Estimated by a model fitted to DFT

{"formula": "monoclinic HfO2", "case": "Cu_i-Hf_i pair", "xc": "ML-HSE06", "remark": "shallow levels aren't counted", "energy of the +1/0 transition above the valence band top [eV]": 4.71}
{"formula": "alpha-Al2O3", "sg": "R-3c", "case": "C replacing an O atom paired with a vacancy on the Al site", "xc": "estimated HSE06", "remark": "shallow levels aren't counted", "-1/-3 thermodynamic level (from VBM) [eV]": 4.65}